Values estimated by a neural network for possibly hypothetical materials (not simulated directly)

KMgSb (space group P4/nmm), (001) surface, from the bulk band edges; ML-HSE06 hybrid DFT; ionization potential 2.58 eV
In3GaTi2O10 (space group P21), (102) surface, from the bulk band edges; ML-r2SCAN+rVV10; ionization potential 7.26 eV
(001) stannite Cu2FeSnTe4 surface, from the bulk band edges; ML-HSE06 hybrid DFT; ionization potential 5.06 eV
(001) CsWAsO6 surface (space group No. 46), from the bulk band edges; ML-HSE06 hybrid DFT; ionization potential 6.78 eV
(100) CdZn3S4 surface (space group No. 215), from the bulk band edges; ML-r2SCAN meta-GGA; ionization potential 5.88 eV
(10-1) Li2B3O4N surface (space group No. 6), from the bulk band edges; ML-r2SCAN meta-GGA; ionization potential 6.07 eV
(010) NaCuAl2Te4 surface (space group No. 11), from the bulk band edges; ML-HSE06 hybrid DFT; ionization potential 4.95 eV
(101) NaTlGa2Te3 surface (space group No. 12), from the bulk band edges; ML-r2SCAN+rVV10; ionization potential 4.61 eV
(510) tetrafluorosilane surface (space group No. 217), from the bulk band edges; ML-HSE06 hybrid DFT; ionization potential 11.74 eV
(130) NiAl2Si2O8 surface (space group No. 20), from the bulk band edges; ML-r2SCAN meta-GGA; ionization potential 7.51 eV
(01-12) NaBa3TaO6 surface (space group No. 167), from the bulk band edges; ML-HSE06 hybrid DFT; ionization potential 3.56 eV
GaAlAs2 (space group R3m), (11-20) surface, from the bulk band edges; ML-r2SCAN+rVV10; ionization potential 5.34 eV
(001) thallium(I) trithiocarbonate surface (space group No. 15), from the bulk band edges; ML-HSE06 hybrid DFT; ionization potential 5.16 eV
(100) K3GaTe3 surface (space group No. 14), from the bulk band edges; ML-HSE06 hybrid DFT; ionization potential 4.30 eV
(11-1) Y4Mg2SiCO12 surface (space group No. 15), from the bulk band edges; ML-r2SCAN meta-GGA; ionization potential 6.44 eV
(10-11) LiCa3YMg3S8 surface (space group No. 166), from the bulk band edges; ML-HSE06 hybrid DFT; ionization potential 5.85 eV
(001) Mg2Ca3O8 surface (space group No. 12), from the bulk band edges; ML-HSE06 hybrid DFT; ionization potential 5.38 eV
(100) Ag2MgSiO4 surface (space group No. 82), from the bulk band edges; ML-r2SCAN meta-GGA; ionization potential 6.54 eV
CrTaO4 (space group C2/m), (001) surface, from the bulk band edges; ML-HSE06 hybrid DFT; ionization potential 7.10 eV
(012) Mg2SnS4 surface (space group No. 18), from the bulk band edges; ML-HSE06 hybrid DFT; ionization potential 7.10 eV
(100) AgZn2AlS4 surface (space group No. 11), from the bulk band edges; ML-HSE06 hybrid DFT; ionization potential 6.63 eV
(110) BaSr3S4 surface (space group No. 123), from the bulk band edges; ML-r2SCAN+rVV10; ionization potential 4.70 eV
(131) AgInTiS3 surface (space group No. 63), from the bulk band edges; ML-HSE06 hybrid DFT; ionization potential 5.48 eV
Mg2ZnS3 (space group Cc), (010) surface, from the bulk band edges; ML-HSE06 hybrid DFT; ionization potential 7.09 eV